Surrogate-model predictions

- α-aluminum oxide, Ta_Al–Ti_Al complex: estimated HSE06 E_bind (positive = bound) for (Ta_Al-Ti_Al) (q = +2) from Ta_Al (q = +2) + Ti_Al (q = 0) 0.19 eV
- bixbyite In2O3 [Ia-3], Ca on In's site next to Hf on In's site: estimated HSE06 E_bind (positive = bound) for neutral pair from neutral constituents 2.53 eV
- beta-silicon nitride [P63/m], Li_Si–Se_N complex: ML-HSE06 (remark: shallow levels aren't counted) E(-/2-) - E_VBM 2.16 eV
- zinc-blende ZnTe, interstitial Hf diffusion, q = +3: estimated r²SCAN migration barrier 1.46 eV
- diamond-cubic germanium, Zn_Ge–Cu_i complex: surrogate HSE06 E_bind (positive = bound) for (Zn_Ge-Cu_i) (q = -1) from Zn_Ge (q = -2) + Cu_i (q = +1) 0.77 eV
- zircon-type hafnium orthosilicate, Cu_Hf–N_i complex: ML-estimated HSE06 (remark: shallow levels aren't counted) E(-/2-) - E_VBM 3.48 eV
- cubic diamond (carbon), Bi_C–P_C complex: ML-HSE06 (remark: shallow levels aren't counted) E(+/0) - E_VBM 2.13 eV
- Cu2O [Pn-3m], La on Cu's site next to interstitial K: ML-estimated HSE06 (remark: shallow levels aren't counted) E_CBM - E(2+/+) 1.04 eV